Values estimated by a neural network (not calculations)

S0.79Sb0.11Ge0.06As0.04 glass by ML-r2SCAN (remark: a learned potential made the glass) → total dielectric constant (electronic + ionic) 8.2
Si0.55Ba0.34Hf0.11O1.66 glass by ML-r2SCAN (remark: a learned potential made the glass) → total dielectric constant (electronic + ionic) 9.4
Nb0.43Ti0.33Hf0.24O2.21 glass by ML-r2SCAN (remark: a learned potential made the glass) → total dielectric constant (electronic + ionic) 23.8
silicon aluminum oxynitride glass (Si0.81Al0.19O0.818N0.725) by ML-r2SCAN (remark: a learned potential made the glass) → total dielectric constant (electronic + ionic) 6.82
Te0.3Se0.28Sb0.23Ge0.19 glass by ML-r2SCAN (remark: a learned potential made the glass) → total dielectric constant (electronic + ionic) 28.0
non-crystalline Ga0.68Ag0.16P0.16 by ML-r2SCAN (remark: a learned potential made the glass) → total dielectric constant (electronic + ionic) 21.3
amorphous Nb37Al33Ca21La9 oxide by ML-r2SCAN (remark: a learned potential made the glass) → total dielectric constant (electronic + ionic) 15.7
Hf0.47Al0.23Zr0.18Si0.12O1.89 glass by ML-r2SCAN (remark: a learned potential made the glass) → total dielectric constant (electronic + ionic) 15.3
scandium tellurium oxynitride glass (Sc0.58Te0.42O0.734N0.651) by ML-r2SCAN (remark: a learned potential made the glass) → total dielectric constant (electronic + ionic) 23.0
silicon boron oxynitride glass (Si0.79B0.21O1.309N0.391) by ML-r2SCAN (remark: a learned potential made the glass) → total dielectric constant (electronic + ionic) 4.45
Ti0.51La0.37Nb0.12O1.88 glass by ML-r2SCAN (remark: a learned potential made the glass) → total dielectric constant (electronic + ionic) 25.9
amorphous Si44N41W15 at 2.691 g/cm³ by ML-r2SCAN (remark: a learned potential made the glass) → total dielectric constant (electronic + ionic) 11.3
amorphous Al50Hf41Sc9 oxide by ML-r2SCAN (remark: a learned potential made the glass) → total dielectric constant (electronic + ionic) 14.0
Sn0.4In0.3Hf0.3O1.85 glass by ML-r2SCAN (remark: a learned potential made the glass) → total dielectric constant (electronic + ionic) 16.3
Sn0.42Al0.2Mg0.19Sc0.19O1.61 glass by ML-r2SCAN (remark: a learned potential made the glass) → total dielectric constant (electronic + ionic) 13.7
amorphous Si75Zr20Co5 oxynitride with 30% N by ML-r2SCAN (remark: a learned potential made the glass) → total dielectric constant (electronic + ionic) 8.1